Surrogate-model predictions

crystal  space group  case  functional  remark  result
α-quartz germanium oxide  P3121, #152  F–Fe complex (F_i–Fe_Ge)  ML-predicted HSE06  shallow levels aren't counted  (1-/2-) defect level above the top of the valence band 4.34 eV
elemental silicon-I  -  Se–Pd complex (SeSi–PdSi)  ML-estimated HSE06  shallow levels aren't counted  (2+/1+) defect level above the top of the valence band 0.26 eV
beta-trisilicon tetranitride  -  H–Nb complex (H_i–Nb_Si)  estimated HSE06  shallow levels aren't counted  (1-/2-) defect level above the top of the valence band 4.86 eV
m-zirconium oxide  -  Cl–W complex (Cl_i–W_Zr)  ML-predicted HSE06  shallow levels aren't counted  (2+/1+) defect level above the top of the valence band 2.68 eV
alpha-aluminium oxide  -  Mn–Mg complex (MnAl–MgAl)  ML-estimated HSE06  shallow levels aren't counted  (0/1-) defect level above the top of the valence band 2.68 eV
wurtzite ZnO  P63mc  N on O's site next to Y on Zn's site  surrogate HSE06  shallow levels aren't counted  (1+/0) defect level above the top of the valence band 0.82 eV
zinc blende SiGe  -  N–Li complex (N_i–Li_i), compositionally ordered alloy  ML-predicted HSE06  shallow levels aren't counted  (1+/0) defect level above the top of the valence band 0.05 eV
monoclinic HfO2  P21/c  C on Hf's site next to interstitial H  ML-predicted HSE06  shallow levels aren't counted  (3+/2+) defect level above the top of the valence band 0.23 eV
4H-carborundum  -  vanadium-on-Si substitution next to a Ba-on-C substitution  surrogate HSE06  shallow levels aren't counted  (0/1-) defect level above the top of the valence band 1.9 eV
h-BN  P63/mmc  B on N's site next to Li on B's site  ML-HSE06  shallow levels aren't counted  (2+/1+) defect level above the top of the valence band 1.44 eV
InGaZnO4 (indium gallium zinc oxide)  P2/m, #10  vacancy–Ag complex (VZn–AgZn), compositionally ordered alloy  ML-predicted HSE06  shallow levels aren't counted  (0/2-) defect level above the top of the valence band 1.54 eV
zinc blende gallium(III) arsenide  F-43m, #216  Li–Ge complex (Li_i–Ge_Ga)  ML-HSE06  shallow levels aren't counted  (2+/0) defect level above the top of the valence band 1.21 eV
rhombohedral LaAlO3  R-3c  F on O's site next to Li on La's site  surrogate HSE06  shallow levels aren't counted  (2+/1+) defect level above the top of the valence band 0.18 eV
bixbyite indium sesquioxide  Ia-3, #206  Sn–Li complex (SnIn–LiIn)  ML-predicted HSE06  shallow levels aren't counted  (1+/0) defect level above the top of the valence band 0.71 eV
C  Fd-3m  Be on C's site next to Be on C's site  ML-HSE06  shallow levels aren't counted  (0/1-) defect level above the top of the valence band 1.9 eV
sinoite (disilicon dinitride oxide)  -  N–Lu complex (NO–LuSi)  estimated HSE06  shallow levels aren't counted  (3+/2+) defect level above the top of the valence band 0.45 eV
wurtzite GaN  P63mc  K on Ga's site next to Zn on Ga's site  ML-HSE06  shallow levels aren't counted  (0/1-) defect level above the top of the valence band 0.84 eV
zinc blende aluminium arsenide  F-43m, #216  interstitial vanadium atom next to a P-on-Al substitution  ML-predicted HSE06  shallow levels aren't counted  (3+/2+) defect level above the top of the valence band 0.28 eV
C-type yttrium(III) oxide  -  Si–Nb complex (SiY–NbY)  surrogate HSE06  shallow levels aren't counted  (3+/2+) defect level above the top of the valence band 3.51 eV
diamond-cubic Ge  Fd-3m  P on Ge's site next to interstitial Li  surrogate HSE06  shallow levels aren't counted  (2+/0) defect level above the top of the valence band 0.55 eV
monoclinic gallia  -  Ga–F complex (Ga_i–F_O)  ML-estimated HSE06  shallow levels aren't counted  (2+/0) defect level above the top of the valence band 3.97 eV
CaF2 (calcium difluoride)  Fm-3m, #225  Ta–P complex (TaCa–PCa)  ML-predicted HSE06  shallow levels aren't counted  (3+/2+) defect level above the top of the valence band 4.56 eV
wurtzite AlN  P63mc  Sn on Al's site next to Y on Al's site  ML-estimated HSE06  shallow levels aren't counted  (1+/1-) defect level above the top of the valence band 4.37 eV
zinc blende ZnSe  -  Li–C complex (LiZn–CZn)  estimated HSE06  shallow levels aren't counted  (1+/1-) defect level above the top of the valence band 1.66 eV
HfSiO4  I41/amd  F on O's site next to Nb on Si's site  ML-estimated HSE06  shallow levels aren't counted  (2+/1+) defect level above the top of the valence band 4.02 eV
α-quartz SiO2  P3221  Sr on Si's site next to interstitial K  ML-predicted HSE06  shallow levels aren't counted  (1+/0) defect level above the top of the valence band 1.87 eV
MgO (magnesia)  Fm-3m, #225  Ti–Ag complex (TiMg–AgMg)  ML-HSE06  shallow levels aren't counted  (2+/1+) defect level above the top of the valence band 1.43 eV
A-lanthanum(III) oxide  -  N–Ti complex (N_i–Ti_La)  ML-HSE06  shallow levels aren't counted  (1-/2-) defect level above the top of the valence band 4.58 eV
tetragonal SrTiO3  I4/mcm  Al on Ti's site next to Be on Ti's site  ML-predicted HSE06  shallow levels aren't counted  (0/1-) defect level above the top of the valence band 0.66 eV
2H-MoS2  P63/mmc  Ti on Mo's site next to W on Mo's site  estimated HSE06  shallow levels aren't counted  (1-/2-) defect level above the top of the valence band 0.66 eV
HfZrO4 (hafnium zirconate)  Pc, #7  Zr–Mn complex (Zr_i–Mn_Hf), compositionally ordered alloy  surrogate HSE06  shallow levels aren't counted  (3-/4-) defect level above the top of the valence band 5.5 eV